Estimated by a model fitted to DFT

1. wurtzite BeO [P63mc], titanium substituting for beryllium next to the oxygen vacancy: ML-estimated HSE06 (remark: shallow levels aren't counted) ε(+2/+1) referenced to the valence band edge 3.88 eV
2. zinc-blende InP [F-43m], nearest-neighbor pair of a Be_i interstitial and a Hf atom occupying an In site: ML-HSE06 binding energy (positive if they attract) (Hf_In(+1) + Be_i(+2) → Hf_In–Be_i(+3)) -0.66 eV
3. wurtzite AlN, first-neighbour pair formed by Sc on the Al sublattice and interstitial C: surrogate HSE06 binding energy of the complex formed via Sc_Al(0) + C_i(+1) → Sc_Al–C_i(+1) 0.4 eV
4. zinc-blende SiGe, C_Si-Cu_i complex, an ordered alloy: ML-HSE06 (remark: shallow levels aren't counted) 0/-1 level relative to the VBM 0.88 eV
5. monoclinic ZrO2, As_O-Nb_Zr pair: ML-predicted HSE06 association energy for As_O(+1) + Nb_Zr(+1) → As_O–Nb_Zr(+2) 0.31 eV
6. ferroelectric orthorhombic HfO2, vanadium in an interstitial position next to an Y-on-Hf substitution: ML-HSE06 binding energy (positive if they attract) (Y_Hf(0) + vanadium_i(+3) → Y_Hf–vanadium_i(+3)) 0.37 eV
7. sinoite (Si2N2O), first-neighbour pair formed by Ga at a site normally held by Si and C occupying one N site: ML-estimated HSE06 binding energy (positive if they attract) (C_N(-1) + Ga_Si(-1) → C_N–Ga_Si(-2)) -1.16 eV
8. bulk 2H-WS2, Br_S-H_i pair: estimated HSE06 (remark: shallow levels aren't counted) (+2/0) level measured from the valence band maximum 0.46 eV
9. quartz-type GeO2, Ti substituting for Ge in the first coordination shell of a single P atom replacing O: surrogate HSE06 (remark: shallow levels aren't counted) transition level above valence band (0/-1) 3.52 eV
10. 4H-silicon carbide, vanadium replacing C complexed with interstitial Na: surrogate HSE06 binding energy Eb (positive if bound) for vanadium_C¹⁺ + Na_i¹⁺ → (vanadium_C-Na_i)²⁺ 0.04 eV
11. cubic BN, substitutional Cd on the B site and Sr occupying one B site on neighbouring sites: ML-predicted HSE06 (remark: shallow levels aren't counted) transition level above valence band (-1/-2) 2.86 eV
12. β-Ga2O3, N on the O sublattice next to the N interstitial: surrogate HSE06 (remark: shallow levels aren't counted) +1/0 charge-state transition energy above the VBM 2.12 eV
13. α-quartz SiO2, Si vacancy next to interstitial K: ML-predicted HSE06 (remark: shallow levels aren't counted) thermodynamic -2/-3 level above the valence band 5.34 eV
14. InGaZnO4 [P2/m], complex of Cd on the Ga site and I in place of one O atom, an ordered alloy: surrogate HSE06 binding energy of the complex formed via Cd_Ga(0) + I_O(+1) → Cd_Ga–I_O(+1) 0.88 eV
15. Si, Sb(i) in the -1 charge state, diamond-cubic: ML-predicted r2SCAN rate-limiting migration barrier 0.8 eV
16. NiSi [Pnma], interstitial H diffusion, orthorhombic: estimated r2SCAN long-range migration barrier 0.56 eV
17. MgO [Fm-3m], nearest-neighbor pair of Sc on the Mg site and a Cd atom occupying a Mg site: estimated HSE06 binding energy (positive if they attract) (Cd_Mg(-1) + Sc_Mg(0) → Cd_Mg–Sc_Mg(-1)) 0.51 eV
18. HfSiO4 [I41/amd], complex of Ag on the Hf site and P at a Si site: estimated HSE06 stabilization energy of the pair in Ag_Hf(0) + P_Si(+1) → Ag_Hf–P_Si(+1) 0.36 eV
19. LiTaO3 [R3c], Br interstitial in charge state +1, rhombohedral: surrogate HSE06 hopping barrier for long-range diffusion 1.09 eV
20. germanium, K_int carrying total charge +1: ML-estimated r2SCAN long-range migration barrier 1.32 eV
21. diamond, magnesium at a carbon site beside a Bi_C substitution: surrogate HSE06 (remark: shallow levels aren't counted) location of ε(0/-1) above the valence band edge 3.23 eV
22. rutile SnO2 [P42/mnm], Ca on the Sn sublattice with substitutional Nb on the Sn site as its nearest neighbour: ML-predicted HSE06 binding energy (positive if they attract) (Fermi level at the valence band's top) 0.25 eV
23. sapphire (Al2O3), C_i-O_i complex: ML-HSE06 charge-conserving binding energy for C_i(+1) + O_i(-2) → C_i–O_i(-1) 2.25 eV
24. CaF2 [Fm-3m], extra H atom between lattice sites and Y substituting for Ca on neighbouring sites: ML-HSE06 (remark: shallow levels aren't counted) transition level below conduction band (0/-2) 0.02 eV
25. α-SnO, nearest-neighbour pair of Fe at an interstitial site and the In-on-Sn substitution: surrogate HSE06 binding energy, neutral complex from neutral partners 1.16 eV
26. YF3, mobile interstitial Ge [0], orthorhombic: ML-predicted r2SCAN activation energy for migration 0.73 eV
27. wurtzite ZnO [P63mc], Be on Zn's site next to Y on Zn's site: ML-predicted HSE06 binding energy, neutral complex from neutral partners 0.2 eV
28. c-In2O3, Y substituting for In as a nearest neighbour of H at an interstitial site: surrogate HSE06 energy released by the reaction Y_In(0) + H_i(+1) → Y_In–H_i(+1) 0.1 eV
29. sphalerite ZnSe, C on Se's site next to Si on Se's site: ML-HSE06 defect-pair binding energy for C_Se(0) + Si_Se(0) → C_Se–Si_Se(0) 1.45 eV
30. beta-Si3N4 [P63/m], single Li atom replacing Si paired with Fe occupying one Si site at nearest-neighbour distance: ML-estimated HSE06 binding energy for E_F pinned at the conduction band's bottom -2.43 eV
31. La2O3, O-site Cl with an adjacent O vacancy, q = +3, hexagonal: surrogate r2SCAN energy barrier for diffusion (excluding formation) 1.39 eV
32. GaN [P63mc], Ge(i)(0), wurtzite: estimated r2SCAN migration enthalpy 1.11 eV